PrB2O4Cl in P-1, #2 / ML-r²SCAN / polaron binding energy for electrons 282 meV
InMg2NbO6 in R3, #146 / ML-r²SCAN / polaron binding energy for electrons 263 meV